Within ML-r²SCAN with HSE06 band edges, Pm on Ti's site in Ti3Mo4W2O24 (space group C2/c) (in the growth that favours it most) (remark: further charges may be stable) is found to have a defect formation energy at mid-gap of 2.53 eV.